Task: estimate the ML-r2SCAN meta-GGA result for LaCa2Al in Cm.
Answer: plasma frequency 1.6 eV